Formula; Symmetry; Method; Remark; Result
PrTi₃NbAl₂Fe₂B₂ (011); Pm; ML-r²SCAN; -; work function 3.55 eV
SiO₂/HfO₂ (amorphous, oxide dipole layer with Ge/Ga = 75/25); -; ML-r²SCAN; "a learned potential made the glass; this method failed a lab check; the HfO2 is largely crystalline"; threshold shift -0.006 V
Ca₃V₂As₄O₁₅; P3; ML-PBEsol+U; -; electronic permittivity 3.77
orthorhombic LaYO₃(100)/orthorhombic SrN₆(011) heterojunction; -; ML-r²SCAN+rVV10 with HSE06 band edges; -; valence offset (film less substrate) 0.10 eV
Gd₃Pd₂In₃; P6̄2m; ML-r²SCAN; -; plasma frequency 3.60 eV
amorphous Ti₀.₇₄Sr₀.₂₆O₁.₇₄; -; ML-r²SCAN with HSE06's shift; "a learned potential made the glass; this method failed a lab check"; predicted Tauc gap 4.27 eV
amorphous CaTiO3 on 4H-SiC; -; ML-r²SCAN with hybrid band edges; "a learned potential made the glass; this method failed a lab check"; electron barrier -0.19 eV
Ba₃Sr₄Zn₃Pt₃Au₄; Ima2; ML-r²SCAN; -; shear modulus 17.4 GPa